Estimates for ideal, clean interfaces

Q: What does ML-estimated r2SCAN+rVV10 give for the VTc(100)/ZnIn2Te4(100) interface (remark: this method failed a lab check: work of separation)?
A: The interface separation energy is 2.47 J/m^2.

Q: What does ML-estimated r2SCAN+rVV10 give for the Ba2PdF6(100)/Li3TaO4(001) interface?
A: The interface separation energy is 1.04 J/m^2.

Task: estimate the ML-estimated r2SCAN+rVV10 result for Ru(0001) on GaN(10−10) (wurtzite structure) (remark: this method failed its lab check).
Answer: work of interfacial separation per unit area 2.57 J/m^2

Task: estimate the ML-estimated r2SCAN+rVV10 result for the Ti3AlC2(0001)/ScSi(001) interface.
Answer: interface separation energy 3.13 J/m^2